{"formula": "In0.25Al0.125Ga0.625As/ZnS on InP(001)", "xc": "ML-HSE06 + SOC", "remark": "this method failed a lab check", "barrier height for electrons going from In₀.₂₅Al₀.₁₂₅Ga₀.₆₂₅As to ZnS [eV]": 0.3}
{"formula": "interface of SiGe (Ge content 25%) with SiGe (Ge content 31.25%) (substrate: Si₀.₃₇₅Ge₀.₆₂₅(001))", "xc": "ML-HSE06 + SOC", "remark": "this method failed a lab check", "barrier height for electrons going from Si₀.₇₅Ge₀.₂₅ to Si₀.₆₈₇₅Ge₀.₃₁₂₅ [eV]": 0.1}
{"formula": "In0.875Ga0.125As0.875P0.125/In0.8125Al0.1875As0.9375Sb0.0625 on GaSb(001)", "xc": "ML-HSE06 + SOC", "remark": "this method failed a lab check", "barrier height for electrons going from In₀.₈₇₅Ga₀.₁₂₅As₀.₈₇₅P₀.₁₂₅ to In₀.₈₁₂₅Al₀.₁₈₇₅As₀.₉₃₇₅Sb₀.₀₆₂₅ [eV]": 0.2}
{"formula": "interface of InAsP (P content 81.25%) with InAlAs (In content 50%) (substrate: Si₀.₃₇₅Ge₀.₆₂₅(001))", "xc": "ML-HSE06 + SOC", "remark": "this method failed a lab check", "barrier height for electrons going from InAs₀.₁₈₇₅P₀.₈₁₂₅ to In₀.₅Al₀.₅As [eV]": 0.3}
{"formula": "interface of InGaAs (In content 50%) with In₀.₃₁₂₅Al₀.₅₆₂₅Ga₀.₁₂₅P (substrate: In₀.₃₇₅Al₀.₆₂₅As(001))", "xc": "ML-HSE06 + SOC", "remark": "this method failed a lab check", "barrier height for electrons going from In₀.₅Ga₀.₅As to In₀.₃₁₂₅Al₀.₅₆₂₅Ga₀.₁₂₅P [eV]": 0.5}
{"formula": "interface of InGaAs (In content 12.5%) with AlGaAs (Al content 18.75%) (substrate: InAs₀.₈₇₅P₀.₁₂₅(001))", "xc": "ML-HSE06 + SOC", "remark": "this method failed a lab check", "barrier height for electrons going from In₀.₁₂₅Ga₀.₈₇₅As to Al₀.₁₈₇₅Ga₀.₈₁₂₅As [eV]": 0.2}
{"formula": "interface of Al₀.₈₇₅Ga₀.₁₂₅As₀.₀₆₂₅P₀.₉₃₇₅ with In₀.₁₂₅Al₀.₃₇₅Ga₀.₅As₀.₄₃₇₅P₀.₅₆₂₅ (substrate: GaAs(001))", "xc": "ML-HSE06 + SOC", "remark": "this method failed a lab check", "barrier height for electrons going from Al₀.₈₇₅Ga₀.₁₂₅As₀.₀₆₂₅P₀.₉₃₇₅ to In₀.₁₂₅Al₀.₃₇₅Ga₀.₅As₀.₄₃₇₅P₀.₅₆₂₅ [eV]": 0.5}
{"formula": "GaAs0.8125Sb0.1875/GaAs on AlP(001)", "xc": "ML-HSE06 + SOC", "remark": "this method failed a lab check", "barrier height for electrons going from GaAs₀.₈₁₂₅Sb₀.₁₈₇₅ to GaAs [eV]": 0.1}
{"formula": "interface of InAsP (P content 56.25%) with GaPSb (Sb content 87.5%) (substrate: InP(001))", "xc": "ML-HSE06 + SOC", "remark": "this method failed a lab check", "barrier height for electrons going from InAs₀.₄₃₇₅P₀.₅₆₂₅ to GaP₀.₁₂₅Sb₀.₈₇₅ [eV]": 0.7}
{"formula": "interface of InP with In₀.₁₈₇₅Ga₀.₈₁₂₅As₀.₅₆₂₅Sb₀.₄₃₇₅ (substrate: Al₀.₃₁₂₅Ga₀.₆₈₇₅Sb(001))", "xc": "ML-HSE06 + SOC", "remark": "this method failed a lab check", "barrier height for electrons going from InP to In₀.₁₈₇₅Ga₀.₈₁₂₅As₀.₅₆₂₅Sb₀.₄₃₇₅ [eV]": -0.1}
{"formula": "interface of InAlP (In content 31.25%) with HgCdSe (Hg content 31.25%) (substrate: GaP₀.₀₆₂₅Sb₀.₉₃₇₅(001))", "xc": "ML-HSE06 + SOC", "remark": "this method failed a lab check", "barrier height for electrons going from In₀.₃₁₂₅Al₀.₆₈₇₅P to Hg₀.₃₁₂₅Cd₀.₆₈₇₅Se [eV]": -0.8}
{"formula": "interface of InGaAs (In content 25%) with AlAsSb (Sb content 37.5%) (substrate: AlAs₀.₈₇₅P₀.₁₂₅(001))", "xc": "ML-HSE06 + SOC", "remark": "this method failed a lab check", "barrier height for electrons going from In₀.₂₅Ga₀.₇₅As to AlAs₀.₆₂₅Sb₀.₃₇₅ [eV]": 0.3}
{"formula": "interface of In₀.₅₆₂₅Ga₀.₄₃₇₅As₀.₁₈₇₅P₀.₈₁₂₅ with Al₀.₀₆₂₅Ga₀.₉₃₇₅As₀.₃₇₅Sb₀.₆₂₅ (substrate: GaAs(001))", "xc": "ML-HSE06 + SOC", "remark": "this method failed a lab check", "barrier height for electrons going from In₀.₅₆₂₅Ga₀.₄₃₇₅As₀.₁₈₇₅P₀.₈₁₂₅ to Al₀.₀₆₂₅Ga₀.₉₃₇₅As₀.₃₇₅Sb₀.₆₂₅ [eV]": 0.2}
{"formula": "interface of Sc with Ge (substrate: Si(001))", "xc": "ML-HSE06 + SOC", "remark": "this method failed a lab check", "barrier height for electrons going from Sc to Ge [eV]": 0.1}
{"formula": "interface of In₀.₀₆₂₅Al₀.₀₆₂₅Ga₀.₈₇₅P with InAlP (In content 31.25%) (substrate: Ge(110))", "xc": "ML-HSE06 + SOC", "remark": "this method failed a lab check", "barrier height for electrons going from In₀.₀₆₂₅Al₀.₀₆₂₅Ga₀.₈₇₅P to In₀.₃₁₂₅Al₀.₆₈₇₅P [eV]": -0.1}
{"formula": "interface of CdSeTe (Te content 68.75%) with InPSb (Sb content 37.5%) (substrate: GaSb(001))", "xc": "ML-HSE06 + SOC", "remark": "this method failed a lab check", "barrier height for electrons going from CdSe₀.₃₁₂₅Te₀.₆₈₇₅ to InP₀.₆₂₅Sb₀.₃₇₅ [eV]": -0.3}